Estimates from a network trained on simulations:

## Ag5AsSe4Cl2 (Amm2)
ML-r2SCAN meta-GGA results
electron effective mass: 0.245 mₑ

## Co₆Ga₁₉ (C2/m)
ML-r2SCAN meta-GGA results
estimated bandgap energy: 0.00 eV

## TiC(100) (Fm3̄m) on a ZnAl₂Te₄(100) (I4̄) substrate
ML-r2SCAN+rVV10 with HSE06 band edges results
remark: this method failed a lab check
barrier height ΦBn: 0.75 eV

## F-43m TiPtGe(100) on I-42d CuInSe2(101)
ML-r2SCAN+rVV10 with HSE06 band edges results
ΔEv (TiPtGe relative to CuInSe₂): 0.28 eV

## ZnTi3O(PO4)3 (P-1)
ML-r2SCAN+U results
estimated bandgap energy: 1.11 eV

## Br₂CdHgI₂ (Pmma), at a temperature of 300 K
ML-r2SCAN+U+rVV10 results
isotopically pure lattice thermal conductivity: 0.39 W/m-K

## R3m InSe(0001) on R-3 SbI3(0001)
ML-r2SCAN+rVV10 with HSE06 band edges results
ΔEv (InSe relative to SbI₃): 0.60 eV

## TlCaInF6 (Imma)
ML-r2SCAN meta-GGA results
E_f: -3.08 eV atom⁻¹

## AlTe₅Y₆(201̄) slab (C2/m)
ML-r2SCAN+rVV10 results
work function Φ: 3.17 eV

## CuF₆KZn (Imma)
ML-r2SCAN meta-GGA results
electron effective mass: 3.7 mₑ

## LiScO₂ (lithium scandate) (P2₁/c), (110)-oriented surface
ML-r2SCAN meta-GGA results
γ_surf: 1.03 J m-2

## OSe₂Y₂ (Ibam)
ML-r2SCAN+U and HSE06 results
static εr: 18.8